# Neural-network predictions for possibly hypothetical materials

amorphous Al89Co11 oxide
functional: ML-r²SCAN+rVV10
remark: a learned potential made the glass
density: 3.41 g/cm³

amorphous Si76Nb20Ge4 oxide
functional: ML-r²SCAN+rVV10
remark: a learned potential made the glass
density: 2.67 g/cm³